Formula  Symmetry  System  Functional  Remark  Result
triclinic Ge7ZrO16  No. 2  iron-for-germanium substitution (Fe_Ge)  ML-r2SCAN with HSE06 band edges  further charges may be stable  ε(0/-1) − E_v 1.71 eV
cubic MgCdSi  No. 216  -  ML-HSE06  -  estimated energy band gap 0.30 eV
CoSb3  Im-3  at 300 K  ML-r2SCAN  -  lattice contribution to thermal conductivity in the isotopically pure limit 12.5 W m-1 K-1
orthorhombic LaTi3N5  No. 63  (131) face  ML-r2SCAN  -  surface energy 1.37 J m-2
rhombohedral TiTa4B6  No. 146  -  ML-r2SCAN  -  Drude plasma energy ħΩ_p 3.80 eV
a-Al2O3–crystalline WTaN2 interface  -  -  ML-r2SCAN  a learned potential made the glass  unrelaxed work of separation 1.19 J m-2
monoclinic BiInS  No. 12  neutral bismuth vacancy (V_Bi), in the bismuth-rich limit  ML-r2SCAN+rVV10  -  E_form 1.31 eV
monoclinic CsCeSiS4  No. 4  -  ML-HSE06  -  ε_inf 4.00
triclinic Tb2TeWO9  No. 1  -  ML-r2SCAN  -  K_0 128 GPa
tetragonal MnFeMg4Rh2  No. 123  neutral iron vacancy (V_Fe), in the iron-rich limit  ML-r2SCAN  -  E_form 0.29 eV
Ta0.53Pb0.47O1.8 glass  -  -  ML-r2SCAN  a learned potential made the glass  static dielectric constant 21.5
orthorhombic AgSbTeS  No. 24  -  ML-r2SCAN+rVV10  -  estimated energy band gap 0.65 eV
triclinic Sr3ZnHgP16  No. 2  -  ML-HSE06  -  formation enthalpy -0.44 eV per atom
bcc Ta  -  dilute-limit Al incorporation  ML-r2SCAN  -  solution energy E_sol (elemental solute reference) -0.41 eV
ML MoSi2N4 in contact with V (100)  -  -  ML-r2SCAN+rVV10 with HSE06 band edges  this method failed a lab check  electron barrier height 0.03 eV
rhombohedral Li2Co3NiGaSi  No. 160  -  ML-r2SCAN  -  shear modulus μ 81 GPa